Surrogate-model predictions

We ran ML-estimated HSE06 on Na at a Si site paired with a Zr_Si substitution in α-quartz SiO2 (P3221) (remark: shallow levels aren't counted) and found that its distance of the +1/0 level below the conduction band is 6.2 eV.
We ran ML-predicted HSE06 on the nearest-neighbour configuration of C on the Mg sublattice and an extra Na atom between lattice sites in rock-salt MgO (remark: shallow levels aren't counted) and found that its depth of the -1/-2 level below the CBM is 0.7 eV.
We ran ML-predicted HSE06 on a complex of F on the O sublattice and Zn substituting for La at nearest-neighbour separation in rhombohedral LaAlO3 (remark: shallow levels aren't counted) and found that its +1/0 level below the conduction band minimum is 4.9 eV.